## a-Ga<sub>6</sub>Ge<sub>32</sub>Se<sub>62</sub> (at.%)
ML-r2SCAN+D3 results
remark: a learned potential made the glass
formation energy: -0.2 eV/atom

## hexagonal La<sub>3</sub>NbO<sub>4</sub>Br<sub>6</sub> [P6<sub>3</sub>/m]
ML-DFT-HSE06 results
estimated band gap: 3.5 eV

## triclinic Nb<sub>2</sub>Sn<sub>3</sub>Pt<sub>3</sub>Cl<sub>22</sub>O<sub>2</sub> [P-1]
ML-DFT-r2SCAN results
formation energy: -1.2 eV/atom

## monoclinic C<sub>6</sub>H<sub>8</sub>Be<sub>2</sub>F<sub>6</sub>N<sub>4</sub> [C2/c]
ML-DFT-HSE06 results
electronic permittivity: 2.4

## monoclinic NaMgSi<sub>3</sub>As<sub>5</sub> [P2<sub>1</sub>]
ML-DFT-r2SCAN results
estimated band gap: 1.3 eV

## AuAl<sub>2</sub>(111)/ML MoSe<sub>2</sub> contact
ML-r2SCAN+rVV10 results
unrelaxed work of separation: 0.6 J/m²

## Mn2 Rh9 Y1 [R-3m]
ML-DFT-r2SCAN results
formation energy: -0.3 eV/atom

## triclinic Ca<sub>2</sub>ScTaO<sub>6</sub> [P-1]
ML-DFT-r2SCAN results
electron effective mass: 0.9 m_e